Properties predicted by machine learning for known or invented materials (not simulated directly):

Calculations on Ni2Sn4Te (P-3m1) with ML-rev-vdW-DF2 yield an E_f of -0.2 eV/atom.